Estimates, from a fitted model

Columns: ML-estimated elastic stiffness c_44 [GPa]; ML-estimated average atomic volume [Å³]; ML-estimated formation enthalpy [eV/atom]; ML-estimated Debye temperature [K]; ML-estimated indentation hardness [gigapascals]
ScAlO₄ is 101 10.1 -3.11 750 12.6
V3Pd2 is 80 14.1 -0.19 350 3.79
AuPtF5 is 13.9 14.4 -1.21 170 2.44
NaBaF₃ is 28.7 15.6 -3.71 350 1.02
As₂Pt₀.₉₂Se₀.₀₈ is 70 18.1 -0.53 350 9.5
TiRu₂ is 72 14.6 -0.33 370 5.7
Ag₀.₉₅Au₀.₀₅ is 46.2 17.1 0.00 220 1.46
TiPt2 is 120 15.2 -0.84 310 4.21
Hf₃Ti₂SnC₄ is 133 13.6 -0.95 480 7.6
TiSi₀.₀₂₇₃C₀.₈₈₂₇ is 175 10.8 -0.97 920 24.9
AuSi₂ is 47.4 17.7 -0.03 320 6.9
K₂BaMgP₂O₈ is 38.0 13.5 -2.95 460 4.00
Ti₁.₇₈Co₁.₂₂ is 71 14.1 -0.31 420 6.9
SrSe₀.₇O₀.₃ is 28.8 26 -2.50 260 2.32
AlCoPt2 is 116 13.7 -0.62 320 4.26
Cs4BeAg2Bi2F14 is 12.0 18.7 -2.53 200 2.00